Values estimated by a neural network for known or invented materials (not simulated directly).

We ran ML-DFT-r2SCAN on thallium in copper at 900 K and found that its free energy of segregation to grain boundaries is -0.72 eV.

We ran ML-DFT-r2SCAN on Al$_{7}$GaHf$_{4}$ (space group I$\bar{4}$m2) and found that its plasma frequency is 3.41 eV.

We ran ML-DFT-r2SCAN on the (101) surface of Ba24RuV7O40 (space group Imm2) and found that its surface energy is 0.62 J/m2.

We ran ML-DFT-r2SCAN on Li$_{4}$O$_{3}$ (space group Fddd) and found that its bulk modulus is 76 GPa.

When Ni$_{4}$SSb(11$\bar{2}$0) (space group P3m1) is calculated with ML-RPBE, the adsorption energy of S by RPBE is -1.13 eV.

When Ba$_{2}$Co$_{2}$O$_{6}$Sr (space group R$\bar{3}$m) is calculated with ML-r2SCAN+U (remark: without LO-TO splitting), the top optical phonon is 746 cm-1.

When a-Bi$_{29}$Ta$_{5.9}$Si$_{2.2}$O$_{62.8}$ is calculated with ML-DFT-r2SCAN (remark: a learned potential made the glass), the static dielectric constant is 26.3.

We ran ML-DFT-r2SCAN on Al$_{8}$Au$_{4}$GaLa (space group I4/mmm) and found that its shear modulus is 52 GPa.

When Ni$_{6}$TaZn$_{5}$ (space group Cmmm) is calculated with ML-DFT-r2SCAN, the predicted band gap is 0.00 eV.

When a neutral Zn vacancy in ScAuZn (space group Cmcm) (Zn-rich) is calculated with ML-DFT-r2SCAN, the defect formation energy is 1.26 eV.

We ran ML-DFT-HSE06 on the (101) surface of Ca2Cd6Hg4Te3Se9 (space group C2) (from the bulk band edges) and found that its ionization energy is 5.95 eV.

We ran ML-r2SCAN and HSE06 on Ag$_{4}$CrF$_{7}$ (space group P2$_{1}$) and found that its static permittivity is 8.8.